Estimates for ideal, clean interfaces

[ML-estimated r²SCAN+rVV10] Ba(110) coating on Si-terminated Mo5Si3(110) (remark: this method has passed no lab check, and failed one on pairs that react): interfacial work of separation = 1.9 J/m2
[ML-estimated r²SCAN+rVV10] film of LaMg2(111) (Fd-3m) on MoTe2(0001) (P63/mmc) (remark: this method failed a lab check: work of separation): interfacial work of separation = 1.14 J/m2
[ML-estimated r²SCAN+rVV10] Pt(001) coating on B-terminated Mo2B(001) (remark: this method has passed no lab check, and failed one on pairs that react): interfacial work of separation = 4.97 J/m2
[ML-estimated r²SCAN+rVV10] I4/mmm WSi2(001) on I-42m Ag2BaGeS4(001) (remark: this method failed a lab check: work of separation): interfacial work of separation = 1.11 J/m2
[ML-estimated r²SCAN+rVV10] Pm-3n Nb3Au(100) on Fm-3m Rb2SnCl6(100) (remark: this method failed a lab check: work of separation): interfacial work of separation = 0.61 J/m2
[ML-estimated r²SCAN+rVV10] film of ZrN(100) (Fm-3m) on Co(10-11) (P63/mmc): interfacial work of separation = 2.68 J/m2
[ML-estimated r²SCAN+rVV10] film of Ni3N(0001) (P6322) on LaPb3(111) (Pm-3m): interfacial work of separation = 2.69 J/m2
[ML-estimated r²SCAN+rVV10] K(110) on SrO-ended SrTiO3(001) (cubic perovskite structure) (remark: this method failed a lab check: a work of adhesion's change between two substrates): interfacial work of separation = 0.25 J/m2
[ML-estimated r²SCAN+rVV10] film of HgIn(01-12) (R-3m) on SrH2(100) (Pnma) (remark: this method failed a lab check: work of separation): interfacial work of separation = 0.77 J/m2
[ML-estimated r²SCAN+rVV10] film of TbZn(100) (Pm-3m) on As2Te3(201) (C2/m) (remark: this method failed a lab check: work of separation): interfacial work of separation = 2.75 J/m2
[ML-estimated r²SCAN+rVV10] film of Ru(10-10) (P63/mmc) on NbAu2(10-11) (P6/mmm): interfacial work of separation = 4.48 J/m2
[ML-estimated r²SCAN+rVV10] film of TaNi3(010) (Pmmn) on InSb(110) (F-43m) (remark: this method failed a lab check: work of separation): interfacial work of separation = 2.72 J/m2
[ML-estimated r²SCAN+rVV10] Fm-3m ZrN(100) on Pm-3m PdCu3(110): interfacial work of separation = 2.44 J/m2
[ML-estimated r²SCAN+rVV10] Pm-3m YZn(110) on Pm-3m YB6(111): interfacial work of separation = 2.31 J/m2
[ML-estimated r²SCAN+rVV10] film of Ti3O(10-10) (P-31c) on MoTe2(0001) (P63/mmc) (remark: this method failed a lab check: work of separation): interfacial work of separation = 1.27 J/m2
[ML-estimated r²SCAN+rVV10] P4132 Ta3Al2C(110) on Fm-3m Pd(110): interfacial work of separation = 5.34 J/m2